# Surrogate-model predictions for possibly hypothetical materials

[ML-DFT (r2SCAN)] triclinic Sr2AgF6 (P-1): universal anisotropy index = 0.56
[ML-DFT (r2SCAN)] Pr6Ga4B18Pd10Ru3 (Pbam): interband ε2 (3 eV) = 13.9
[ML-DFT (r2SCAN)] monoclinic La2HoSc3Sn4Pd12 (P2_1/c): density = 9.1 g/cm³
[ML-r2SCAN+rVV10] tetragonal Sn4LaSe5 (I4/mmm): hydrostatic bulk modulus = 54 GPa